ML estimates for materials that may not exist

1. Mg5PaN5 (40-3) surface [C2/m]: ML-RPBE RPBE adsorption energy of H -0.48 eV
2. DyNi3As2 (100) surface [C2/m]: ML-RPBE RPBE adsorption energy of Cl -1.96 eV